# Approximate values from a learned model for materials that may not exist

film of tetragonal Pd₄Se(001) on cubic LiZn(100) / ML-r2SCAN+rVV10 (remark: this method failed a lab check) / ideal work of separation: 3.49 J m⁻²
film of orthorhombic Mo₂C(111) on hexagonal WC(10-11), fit 4 / ML-r2SCAN+rVV10 (remark: this method failed a lab check) / ideal work of separation: 5.43 J m⁻²
film of tetragonal K₂PtCl₄(100) on tetragonal BAsO₄(100), fit 2 / ML-r2SCAN+rVV10 (remark: this method failed a lab check) / ideal work of separation: 0.16 J m⁻²
Cmcm YGe3(010) on F-43m SiC(110) / ML-r2SCAN+rVV10 (remark: this method failed a lab check) / ideal work of separation: 2.77 J m⁻²
film of tetragonal ZnCN₂(100) on rhombohedral Ga₂O₃(0001) / ML-r2SCAN+rVV10 (remark: this method failed a lab check) / ideal work of separation: 1.03 J m⁻²
film of hexagonal GaN(11-20) on HfO₂(011) (Pbca) / ML-r2SCAN+rVV10 (remark: this method failed a lab check) / ideal work of separation: 1.65 J m⁻²
film of hexagonal TiSe(10-10) on cubic PaN(100) / ML-r2SCAN+rVV10 (remark: this method failed a lab check) / ideal work of separation: 1.43 J m⁻²
R-3m B13C2(01-12) on P-3m1 Ta2C(01-11) / ML-r2SCAN+rVV10 (remark: this method failed a lab check) / ideal work of separation: 4.44 J m⁻²
film of orthorhombic PtSi(100) on cubic SrSe(100), fit 2 / ML-r2SCAN+rVV10 (remark: this method failed a lab check) / ideal work of separation: 1.00 J m⁻²
Pnma Cr3C(010) on Pnma Mg2SiO4(010) / ML-r2SCAN+rVV10 (remark: this method failed a lab check) / ideal work of separation: 2.12 J m⁻²
P42/mnm GeO2(110) on F-43m BAs(110) / ML-r2SCAN+rVV10 (remark: this method failed a lab check) / ideal work of separation: 1.11 J m⁻²
film of tetragonal NiF₂(100) on orthorhombic ZnSiN₂(120) / ML-r2SCAN+rVV10 (remark: this method failed a lab check) / ideal work of separation: 1.88 J m⁻²
film of cubic MgS(100) on rhombohedral InGaZnO₄(11-20) / ML-r2SCAN+rVV10 (remark: this method failed a lab check) / ideal work of separation: 1.00 J m⁻²
F-43m CdSe(110) on Cmc21 Sr2Nb2O7(010) / ML-r2SCAN+rVV10 (remark: this method failed a lab check) / ideal work of separation: 0.50 J m⁻²
film of cubic AuZn(100) on cubic AlSb(110) / ML-r2SCAN+rVV10 (remark: this method failed a lab check) / ideal work of separation: 1.46 J m⁻²
film of cubic HfIr₃(111) on cubic BaTe(100) / ML-r2SCAN+rVV10 (remark: this method failed a lab check) / ideal work of separation: 1.52 J m⁻²
P-3m1 HfS2(0001) on I4/mmm RbAgO(110) / ML-r2SCAN+rVV10 (remark: this method failed a lab check) / ideal work of separation: 0.30 J m⁻²
film of cubic MgSe(100) on cubic PtTe₂(100) / ML-r2SCAN+rVV10 (remark: this method failed a lab check) / ideal work of separation: 0.40 J m⁻²
film of cubic CaS(100) on cubic CoSi₂(111) / ML-r2SCAN+rVV10 (remark: this method failed a lab check) / ideal work of separation: 0.80 J m⁻²
P-3m1 Ag2F(10-10) on F-43m GaAs(100) / ML-r2SCAN+rVV10 (remark: this method failed a lab check) / ideal work of separation: 1.57 J m⁻²
film of hexagonal YSi₂(11-20) on rhombohedral Ga₂O₃(01-12), fit 2 / ML-r2SCAN+rVV10 (remark: this method failed a lab check) / ideal work of separation: 1.46 J m⁻²
film of monoclinic La₂Si₂O₇(001) on hexagonal Ba₄Ta₂O₉(10-10) / ML-r2SCAN+rVV10 (remark: this method failed a lab check) / ideal work of separation: 1.06 J m⁻²
film of tetragonal Ta₂Ni(101) on W(110) (Im-3m), fit 3 / ML-r2SCAN+rVV10 (remark: this method failed a lab check) / ideal work of separation: 5.66 J m⁻²
film of hexagonal Hf(10-10) on orthorhombic BaSi₂O₅(100) / ML-r2SCAN+rVV10 (remark: this method failed a lab check) / ideal work of separation: 0.92 J m⁻²
film of hexagonal WC(10-10) on orthorhombic NiFe₂O₄(100) [spinel (110)] / ML-r2SCAN+rVV10 (remark: this method failed a lab check) / ideal work of separation: 2.15 J m⁻²
film of tetragonal Nb₅Si₃(100) on tetragonal AuBr(001) / ML-r2SCAN+rVV10 (remark: this method failed a lab check) / ideal work of separation: 2.09 J m⁻²
film of trigonal CaMg₂As₂(10-11) on rhombohedral GeTe(11-20) / ML-r2SCAN+rVV10 (remark: this method failed a lab check) / ideal work of separation: 0.52 J m⁻²
film of tetragonal AlInAs₂(112) [zincblende (110)] on tetragonal Ca₄As₂O(001) / ML-r2SCAN+rVV10 (remark: this method failed a lab check) / ideal work of separation: 0.64 J m⁻²
film of cubic LaCd(100) on cubic CdSe(100) / ML-r2SCAN+rVV10 (remark: this method failed a lab check) / ideal work of separation: 2.36 J m⁻²
film of tetragonal NbAs(001) on cubic Na₂Te(111) / ML-r2SCAN+rVV10 (remark: this method failed a lab check) / ideal work of separation: 0.90 J m⁻²
film of hexagonal YGa₂(10-11) on rhombohedral NiBr₂(0001) / ML-r2SCAN+rVV10 (remark: this method failed a lab check) / ideal work of separation: 0.51 J m⁻²
F-43m SiC(110) on P-421c Pd4Se(110) / ML-r2SCAN+rVV10 (remark: this method failed a lab check) / ideal work of separation: 3.36 J m⁻²